Neural-network predictions for real and hypothetical materials:

compound  symmetry  theory  result
Sr₃Ca₂₁La₈Ir₈  I4mm  ML-DFT-r2SCAN  DFT+SOC formation energy -0.32 eV/atom
Tl2SiTe3  P21/c  ML-r2SCAN+rVV10  E_coh (SOC) 2.72 eV/atom